Estimated by a model fitted to DFT

FePt(001) (P4/mmm)/PbTi3O7(001) (P21/m)
functional: ML-r2SCAN+rVV10
remark: this method failed a lab check: work of separation
W_sep: 2.1 J m-2

Zr2Se(100) (Pnnm)/VRh3(110) (Pm-3m)
functional: ML-r2SCAN+rVV10
W_sep: 3.1 J m-2

La2BiO2(101) (I4/mmm)/ScPd3(100) (Pm-3m)
functional: ML-r2SCAN+rVV10
W_sep: 2 J m-2

In4Se3(010) (Pnnm)/Li2Se(110) (Fm-3m)
functional: ML-r2SCAN+rVV10
W_sep: 0.4 J m-2

Co(10-11) (P63/mmc)/Pt(110) (Fm-3m)
functional: ML-r2SCAN+rVV10
W_sep: 4.3 J m-2

CsS(101) (Immm)/ZnSiN2(010) (Pna21)
functional: ML-r2SCAN+rVV10
W_sep: 0.4 J m-2

NbN(10-10) (P-6m2)/HoTl(110) (Pm-3m)
functional: ML-r2SCAN+rVV10
W_sep: 2.5 J m-2

InTaO4(010) (P2/c)/Ba2ZnN2(110) (I4/mmm)
functional: ML-r2SCAN+rVV10
W_sep: 1.7 J m-2

Fm-3m Ag(111) on P4/nmm NaMgAs(001)
functional: ML-r2SCAN+rVV10
remark: this method failed a lab check: work of separation
W_sep: 0.6 J m-2

P-3m1 Ag2F(10-10) on P-3m1 Co2AlSi2(01-11)
functional: ML-r2SCAN+rVV10
W_sep: 2.3 J m-2

Cu3Al(100) (Pmmn)/ZnWO4(010) (P2/c)
functional: ML-r2SCAN+rVV10
remark: this method failed a lab check: work of separation
W_sep: 1.2 J m-2

I4/mmm TiAl3(101) on R-3m KSmS2(0001)
functional: ML-r2SCAN+rVV10
remark: this method failed a lab check: work of separation
W_sep: 0.4 J m-2

CdBr2(0001) (P63mc)/Li2CN2(101) (I4/mmm)
functional: ML-r2SCAN+rVV10
W_sep: 0.3 J m-2

Fe(110) on Mo2N(101) (anti-anatase structure)
functional: ML-r2SCAN+rVV10
remark: this method has passed no lab check, and failed one on pairs that react
W_sep: 3.9 J m-2

Be(0001) (P63/mmc)/LaPt2(110) (Fd-3m)
functional: ML-r2SCAN+rVV10
W_sep: 3.2 J m-2

Fm-3m Pd(110) on P-43m Cu3TaS4(110)
functional: ML-r2SCAN+rVV10
remark: this method failed a lab check: work of separation
W_sep: 2.1 J m-2

LuS(100) (Fm-3m)/TiRu(110) (Pm-3m)
functional: ML-r2SCAN+rVV10
W_sep: 2.4 J m-2

Cmcm NiB(111) on P63/mmc Mg(0001)
functional: ML-r2SCAN+rVV10
W_sep: 2.1 J m-2

Sr2TiO4(001) (I4/mmm)/YN(100) (Fm-3m)
functional: ML-r2SCAN+rVV10
W_sep: 0.6 J m-2

YH2(110) (Fm-3m)/HfB12(110) (Fm-3m)
functional: ML-r2SCAN+rVV10
W_sep: 3.7 J m-2

LaRh2(111) (Fd-3m)/InNbO4(010) (P2/c)
functional: ML-r2SCAN+rVV10
remark: this method failed a lab check: work of separation
W_sep: 2.1 J m-2

YAg(111) (Pm-3m)/Sc5Si3(0001) (P63/mcm)
functional: ML-r2SCAN+rVV10
W_sep: 2.2 J m-2

NbFeSb(110) (F-43m)/Li2S(110) (Fm-3m)
functional: ML-r2SCAN+rVV10
W_sep: 1.4 J m-2

Cu15Si4(110) (I-43d)/AgSbF6(110) (Ia-3)
functional: ML-r2SCAN+rVV10
remark: this method failed a lab check: work of separation
W_sep: 1.2 J m-2